Surrogate-model predictions

tetragonal ZrSiS(001) deposited on cubic LaRh2(111); estimated r2SCAN+rVV10; work of separation 1.78 J/m2